Machine-learning estimates, not calculations

Compound, Symmetry, System, Functional, Binding energy (Fermi level at the host's own trapped hole's level) [eV]
monoclinic HfO2, P21/c, Ba on the Hf sublattice and substitutional Sr on the Hf site on neighbouring sites, ML-predicted HSE06, 0.34